Surrogate-model predictions

MnPt (101) deposited on Ta2O5 (100) by estimated r2SCAN+rVV10 (remark: this method failed a lab check: work of separation) -> interfacial work of separation 1.25 J m⁻²
Au (100) deposited on La2BiO2 (101) by estimated r2SCAN+rVV10 -> interfacial work of separation 1.53 J m⁻²
HfC (100) deposited on LuIr2 (100) by estimated r2SCAN+rVV10 -> interfacial work of separation 3.05 J m⁻²
Pt2Ge3 (100) deposited on BaBiO3 (111) by estimated r2SCAN+rVV10 (remark: this method failed a lab check: work of separation) -> interfacial work of separation 1.86 J m⁻²
Li (100) deposited on BiOCl (001) by estimated r2SCAN+rVV10 (remark: this method failed a lab check: work of separation) -> interfacial work of separation 0.78 J m⁻²
Fm-3m AgBr(100) on Fm-3m ScN(100) by estimated r2SCAN+rVV10 -> interfacial work of separation 0.66 J m⁻²
Ni3C (01-12) deposited on CaMg2N2 (10-11) by estimated r2SCAN+rVV10 (remark: this method failed a lab check: work of separation) -> interfacial work of separation 2.48 J m⁻²
MgF2 (101) deposited on OsAs2 (010) by estimated r2SCAN+rVV10 -> interfacial work of separation 0.34 J m⁻²
ZrSi2 (021) deposited on TmAu (100) by estimated r2SCAN+rVV10 -> interfacial work of separation 2.97 J m⁻²
Ir (111) deposited on LaCu2 (0001) by estimated r2SCAN+rVV10 -> interfacial work of separation 3.8 J m⁻²
TaNi3 (001) deposited on hexagonal GaN (11-20) by estimated r2SCAN+rVV10 (remark: this method failed a lab check: work of separation) -> interfacial work of separation 2.41 J m⁻²
ZrN (100) deposited on Er (0001) by estimated r2SCAN+rVV10 -> interfacial work of separation 2.35 J m⁻²